Surrogate-model predictions.

Zn3V2O8 [P21/c, #14]
functional: ML-r2SCAN
me*: 5.9 mₑ

Ba5Mg2Cd2Te3S6 [P-1, #2]
functional: ML-r2SCAN+rVV10
me*: 0.58 mₑ

K3Rb3TeAu2Se [Cmcm, #63]
functional: ML-r2SCAN
me*: 0.49 mₑ

Rb3NaBr4 [I4/mmm, #139]
functional: ML-r2SCAN+rVV10
me*: 0.38 mₑ

TlSc3S5 [P21/m]
functional: ML-r2SCAN
me*: 1.18 mₑ

K3NaTl2Cl6 [C2/m, #12]
functional: ML-r2SCAN+rVV10
me*: 0.71 mₑ

InPS3 [P-421c, #114]
functional: ML-r2SCAN+rVV10
me*: 0.64 mₑ

Ba12Cd3Hg9Pd4O32 [C2/c, #15]
functional: ML-r2SCAN
me*: 1.82 mₑ

CdGe3Bi4S13 [P-1, #2]
functional: ML-r2SCAN+rVV10
me*: 0.74 mₑ

AgAcS2 [R-3m, #166]
functional: ML-r2SCAN
me*: 0.55 mₑ

K5Sr3Sc3CuCl21 [P-31c, #163]
functional: ML-r2SCAN+rVV10
me*: 16.3 mₑ

La3NiAlS7 [Pmmn, #59]
functional: ML-r2SCAN
me*: 5.2 mₑ

ZnGaIO6 [Cm, #8]
functional: ML-r2SCAN
me*: 0.34 mₑ

Cs3B2Pd2O7 [P-1]
functional: ML-r2SCAN
me*: 9.2 mₑ

ErAl3(SbO3)4 [R32, #155]
functional: ML-r2SCAN
me*: 1.02 mₑ

C8H18I4B2 [P-1, #2]
functional: ML-r2SCAN+rVV10
me*: 2.25 mₑ